Surrogate-model predictions

[ML-predicted HSE06] A-type La2O3, Si at a La site beside substitutional N on the O sublattice (remark: shallow levels aren't counted): (+8/+6) level measured from the valence band maximum = 0.51 eV
[ML-estimated HSE06] quartz-type GeO2, 1NN complex of S at a site normally held by O with S on the O sublattice (remark: shallow levels aren't counted): thermodynamic charge transition level (+1/0) from the valence band = 2.26 eV
[ML-estimated HSE06] Si2N2O (space group Cmc21), vacancy of N next to a vacancy of O (remark: shallow levels aren't counted): ε(0/-1) referenced to the valence band edge = 3.42 eV
[ML-estimated HSE06] hafnon, HfSiO4, W_Hf-V_Hf pair (remark: shallow levels aren't counted): -5/-6 level relative to the VBM = 7.21 eV
[ML-predicted HSE06] zircon, ZrSiO4, Al replacing a Zr atom paired with Sr in place of one Zr atom (remark: shallow levels aren't counted): thermodynamic +1/0 level above the valence band = 0.39 eV
[ML-estimated HSE06] ZB GaAs, complex of magnesium at a gallium site and magnesium at a gallium site (remark: shallow levels aren't counted): position of the -1/-2 level above the VBM = 0.27 eV
[surrogate HSE06] HfZrO4 (space group Pc), substitutional iron on the hafnium sublattice paired with phosphorus replacing a hafnium atom, an ordered alloy (remark: shallow levels aren't counted): +1/0 charge-state transition energy above the VBM = 1.03 eV
[surrogate HSE06] ZnTe (space group F-43m), single H interstitial directly beside As substituting for Zn (remark: shallow levels aren't counted): +2/0 ionization level above the VBM = 0.54 eV